Machine-learning estimates (not first-principles results):

Formula & Symmetry & Functional & low-frequency dielectric constant \\
\hline
Te9As12C4S15 & R-3 & ML-r²SCAN+rVV10 & 18 \\
Ca$_2$NaSiO$_4$F & P2$_1$/m & ML-r²SCAN & 10 \\